Values estimated by a neural network for known or invented materials (not calculations)

Formula & Space group & Case & Method & Remark & Result \\
\hline
LiRbGeF$_{6}$ (0001) surface & #149 & - & ML-DFT (r2SCAN) & - & surface energy per unit area 0.28 J m-2 \\
In dissolved in Ru at 600 K & - & - & ML-DFT (r2SCAN) & - & intergranular segregation free energy -0.74 eV \\
GaCaSrSi & #119 & - & ML-DFT (r2SCAN) & - & modulus of rigidity (G) 30.3 GPa \\
CrMnRuSi & F-43m & - & ML-DFT (r2SCAN) & - & modulus of rigidity (G) 96 GPa \\
AlCo$_{3}$Sc$_{2}$ (02-21) surface & #166 & - & ML-DFT (r2SCAN) & - & WF 3.78 eV \\
PaRbAt$_{6}$ & #166 & - & ML-r2SCAN+rVV10 & - & bulk modulus B 11.9 GPa \\
BeSiAsP & #9 & Sc atom occupying a Be lattice site (ScBe) & ML-hybrid DFT (HSE06) & further charges may be stable & trap level E$_{t}$ − E$_{v}$ (+/0) 1.50 eV \\
BaCaW2O8 & C2/m & - & ML-PBE0 & - & estimated bandgap energy 6.75 eV \\
SnZr$_{3}$ (120) surface & #86 & - & ML-r2SCAN+rVV10 & - & WF 3.82 eV \\
BaLaZn2Ge2 & P-3m1 & - & ML-DFT (r2SCAN) & - & estimated bandgap energy 0.00 eV \\
In0.75Ga0.25P/Al0.75Ga0.25As on InP(001) & - & - & ML-HSE06 + spin-orbit coupling & this method failed a lab check & conduction band discontinuity ΔE$_{c}$ (positive if higher in Al$_{0.75}$Ga$_{0.25}$As) 0.35 eV \\
FeOBr & #129 & - & ML-r2SCAN+rVV10 & - & estimated bandgap energy 1.15 eV \\
In$_{0.6875}$Ga$_{0.3125}$As$_{0.8125}$P$_{0.1875}$/Al$_{0.5625}$In$_{0.4375}$As interface (substrate: InP(110)) & - & - & ML-HSE06 + spin-orbit coupling & this method failed a lab check & valence band discontinuity ΔE$_{v}$ (positive if higher in In$_{0.6875}$Ga$_{0.3125}$As$_{0.8125}$P$_{0.1875}$) 0.25 eV \\
Zn$_{2}$CdS$_{3}$ & #36 & - & ML-DFT (r2SCAN) & without LO-TO splitting & maximum zone-center phonon frequency (no LO-TO splitting) 325 cm⁻¹ \\
InGaN$_{2}$ (010) [Pmc2$_{1}$] [wurtzite (10-10)] grown on Nb (100) [Im-3m] & - & - & ML-r2SCAN+rVV10 & this method failed a lab check & ideal work of separation 3.45 J m-2 \\
β-AlGaO$_{3}$/β-Ga$_{1.25}$Al$_{0.75}$O$_{3}$ interface (substrate: β-Al$_{0.5}$In$_{0.25}$Ga$_{1.25}$O$_{3}$(−201)) & - & - & an ML model of a dielectric-dependent hybrid + spin-orbit coupling & this method failed a lab check & conduction band discontinuity ΔE$_{c}$ (positive if higher in β-Al$_{0.75}$Ga$_{1.25}$O$_{3}$) -0.25 eV \\
BeAu on 6H-SiC(0001) & - & - & ML-DFT (r2SCAN) & - & interfacial energy 1.53 J m-2 \\
YB$_{6}$ (110) [Pm-3m] deposited on HfO$_{2}$ (100) [P4$_{2}$/nmc] & - & - & ML-r2SCAN+rVV10 with HSE06 band edges & this method failed a lab check & n-type Schottky barrier 2.04 eV \\
wurtzite-stannite CdCu$_{2}$SiS$_{4}$ & - & Li atom occupying a Cd lattice site (LiCd) & ML-r2SCAN with HSE06 band edges & further charges may be stable & trap level E$_{t}$ − E$_{v}$ (0/-) 0.11 eV \\
NiIn2GeO6 & P21/c & at 300 K & ML-r2SCAN+U & - & isotope-pure lattice thermal conductivity (LTC) 5.6 W m⁻¹ K⁻¹ \\
GeW$_{2}$Se$_{4}$S (11-20) surface & #156 & from the bulk band edges & ML-DFT (r2SCAN) & - & ionization potential (IP) 5.08 eV \\
ZnS (100) [F-43m] grown on VIr$_{3}$ (100) [Pm-3m] & - & - & ML-r2SCAN+rVV10 & this method failed a lab check & ideal work of separation 3.42 J m-2 \\
Bi$_{2}$OS$_{2}$ (001) [P4/nmm] grown on Pb$_{3}$O$_{4}$ (100) [Pbam] & - & - & ML-r2SCAN+rVV10 & this method failed a lab check & ideal work of separation 0.49 J m-2 \\
KMg6Br13N2 & Pna21 & - & ML-r2SCAN+rVV10 & - & effective mass of electrons 7.5 m₀ \\